# Output of a DFT surrogate (not simulated directly)

Formula, Space group, Method, Remark, Result
CaZnHf2N4, C2/c, ML-r2SCAN, without LO-TO splitting, highest phonon wavenumber at q = 0 (without LO–TO splitting) 700 cm^-1
SnIrO4, P2/m, ML-r2SCAN, -, free-carrier plasma frequency 1.22 eV